# Machine-learning estimates for materials that may not exist (not first-principles results)

Compound & Functional & Remark & Work of separation [J m⁻²] \\
\hline
two-layer ZnAs2O4 & ML-r2SCAN+rVV10 & this method failed a lab check & 0.353 \\
two-layer CoNiS4 & ML-r2SCAN+rVV10 & this method failed a lab check & 0.791 \\
two-layer Ce2CCl2 & ML-r2SCAN+rVV10 & this method failed a lab check & 0.246 \\
two-layer InOBr & ML-r2SCAN+rVV10 & this method failed a lab check & 0.214 \\
two-layer TaOsSe4 & ML-r2SCAN+rVV10 & this method failed a lab check & 0.356 \\
two-layer LaHI & ML-r2SCAN+rVV10 & this method failed a lab check & 0.234 \\
bilayer Li2WSe4 & ML-r2SCAN+rVV10 & this method failed a lab check & 0.205 \\
two-layer ScPSe4 & ML-r2SCAN+rVV10 & this method failed a lab check & 0.249 \\
two-layer ThI2Br2 & ML-r2SCAN+rVV10 & this method failed a lab check & 0.209 \\
two-layer GeSeTe & ML-r2SCAN+rVV10 & this method failed a lab check & 0.286 \\
two-layer TaNi2TeSe & ML-r2SCAN+rVV10 & this method failed a lab check & 0.366 \\
two-layer Cu3S2O6Cl2 & ML-r2SCAN+rVV10 & this method failed a lab check & 0.252 \\
two-layer HgBi2Se4 & ML-r2SCAN+rVV10 & this method failed a lab check & 0.365 \\
bilayer V2PtSe6 & ML-r2SCAN+rVV10 & this method failed a lab check & 0.368 \\
two-layer CoC4N2H4Cl2 & ML-r2SCAN+rVV10 & this method failed a lab check & 0.299 \\
bilayer TaFe2S2 & ML-r2SCAN+rVV10 & this method failed a lab check & 0.364 \\
bilayer ZrTiTe4 & ML-r2SCAN+rVV10 & this method failed a lab check & 0.343 \\
two-layer NbReTe4 & ML-r2SCAN+rVV10 & this method failed a lab check & 0.347 \\
two-layer Zn(SH)2 & ML-r2SCAN+rVV10 & this method failed a lab check & 0.317 \\
two-layer AsPS4 & ML-r2SCAN+rVV10 & this method failed a lab check & 0.229 \\
two-layer Mo3Se2 & ML-r2SCAN+rVV10 & this method failed a lab check & 0.423 \\
two-layer SnNiTe5 & ML-r2SCAN+rVV10 & this method failed a lab check & 0.438 \\
two-layer PbAs2Te2Se2 & ML-r2SCAN+rVV10 & this method failed a lab check & 0.333 \\
two-layer PbBi & ML-r2SCAN+rVV10 & this method failed a lab check & 0.398 \\